## cubic RbAcSnSe4 [I213, #199]
ML-r2SCAN+rVV10 shifted to the HSE06 gap results
refractive index at 589 nm: 2.55

## triclinic Rb5Mg8UCd2O16 [P-1, #2]
ML-r2SCAN shifted to the HSE06 gap+SOC results
refractive index at 589 nm: 1.81

## monoclinic Na6Ge2O7 [P21/c, #14]
ML-r2SCAN shifted to the HSE06 gap results
refractive index at 589 nm: 1.61

## orthorhombic LiNbO3 [Pnma, #62]
ML-r2SCAN shifted to the HSE06 gap results
refractive index at 589 nm: 2.34

## tetragonal Fr3CsHg2I4F4 [I4/mmm, #139]
ML-r2SCAN shifted to the HSE06 gap+SOC results
refractive index at 589 nm: 2.01

## orthorhombic Na2InO2F [Pmmn, #59]
ML-r2SCAN shifted to the HSE06 gap results
refractive index at 589 nm: 1.72

## orthorhombic Mg3Sn4O7 [Cmc21, #36]
an ML model of an independent-particle absorption spectrum (r2SCAN, shifted to HSE06's gap) results
refractive index at 589 nm: 2.52

## monoclinic Gd(VO3)3 [P21/c, #14]
ML-r2SCAN+rVV10 shifted to the HSE06 gap results
refractive index at 589 nm: 2.17

## monoclinic NaGeO2 [P2/c, #13]
ML-r2SCAN+rVV10 shifted to the HSE06 gap results
refractive index at 589 nm: 1.83

## triclinic LiYHfO4 [P1, #1]
ML-r2SCAN shifted to the HSE06 gap results
refractive index at 589 nm: 1.91

## monoclinic La2P4O13 [C2/c, #15]
ML-r2SCAN shifted to the HSE06 gap+SOC results
refractive index at 589 nm: 1.64

## Rb2SrMo2O7 [P21/c]
ML-r2SCAN+U shifted to the HSE06 gap results
refractive index at 589 nm: 2.12

## trigonal Zn2SnGeTe7As8 [P-3m1, #164]
ML-r2SCAN+rVV10 shifted to the HSE06 gap results
refractive index at 589 nm: 5.08

## monoclinic Rb2Ce6O13 [C2/m, #12]
ML-r2SCAN shifted to the HSE06 gap results
refractive index at 589 nm: 2.14

## triclinic C10H20PN2O4 [P1, #1]
ML-r2SCAN+rVV10 shifted to the HSE06 gap results
refractive index at 589 nm: 1.63

## Cs6NbPtO4 [P1]
ML-r2SCAN+rVV10 shifted to the HSE06 gap results
refractive index at 589 nm: 2.11